Estimated by a model fitted to DFT

Fm-3m Xe (111) grown on Pna21 CdP2 (100)
functional: ML-r2SCAN+rVV10
work of separation: 0.2 J/m²

Pnma NiSi (111) grown on P63/mmc Tl (0001)
functional: ML-r2SCAN+rVV10
work of separation: 1.8 J/m²

R-3c AlF3 (0001) grown on Pmc21 ScAlN2 (010) [wurtzite (10-10)]
functional: ML-r2SCAN+rVV10
work of separation: 1.9 J/m²

R-3m RbLuO2 (0001) grown on C2/c Nb2O5 (100)
functional: ML-r2SCAN+rVV10
work of separation: 0.6 J/m²

P63/mmc Sr(10-10) on P2/c GdTaO4(11-1)
functional: ML-r2SCAN+rVV10
remark: this method failed a lab check: work of separation
work of separation: 1.1 J/m²

Fm-3m PbSe (111) grown on P-3m1 CaZn2As2 (10-11)
functional: ML-r2SCAN+rVV10
work of separation: 0.4 J/m²

P4/mbm Nb3Si2 (111) grown on P63/mmc Sr (0001)
functional: ML-r2SCAN+rVV10
work of separation: 1.9 J/m²

Pnma Ir3Si4 (100) grown on P4/nmm TmOI (001)
functional: ML-r2SCAN+rVV10
remark: this method failed a lab check: work of separation
work of separation: 0.6 J/m²

film of Ag (111) on ilmenite-type ZnTiO3 (10−14)
functional: ML-r2SCAN+rVV10
remark: this method failed a lab check: a work of adhesion's change between two substrates
work of separation: 0.8 J/m²

P6/mmm HfB2(0001) on I-42d ZnCN2(110)
functional: ML-r2SCAN+rVV10
remark: this method failed a lab check: work of separation
work of separation: 2.2 J/m²

P4/mmm CoPt (100) grown on P42/m PdS (101)
functional: ML-r2SCAN+rVV10
remark: this method failed a lab check: work of separation
work of separation: 2.6 J/m²

R-3m RbLaO2(10-14) on Pm-3m K3OI(100)
functional: ML-r2SCAN+rVV10
work of separation: 0.8 J/m²